Estimates from a network trained on simulations for possibly hypothetical materials.

Sc3AlAg in Fmmm; ML-r2SCAN; resistivity × MFP, worst axis: 36.2 ×10⁻¹⁶ Ω m²